ML estimates for known or invented materials (not calculations)

Q: What does ML-r2SCAN+rVV10 with HSE06 band edges give for Cr(110) on top of 4H-structured SiC(10−10)?
A: The barrier height Φ_Bn is 1.51 eV.

Q: What does ML-hybrid DFT (HSE06) give for ZnGa2Se3O (space group P1)?
A: The clamped-ion dielectric permittivity ε(∞) is 5.75.